Q: What does ML-r2SCAN give for SrSc2Ga2 in I4/mmm?
A: The bulk modulus is 52 GPa.

Task: estimate the ML-r2SCAN result for the Pr-Cu-Ga compound PrCuGa$_2$ in #65.
Answer: bulk modulus 87 GPa

Q: What does ML-r2SCAN give for the tungsten titanium nitride WTiN in #129?
A: The bulk modulus is 295 GPa.

Q: What does ML-r2SCAN give for the hafnium vanadium phosphide Hf$_3$VP$_4$ in #156?
A: The bulk modulus is 138 GPa.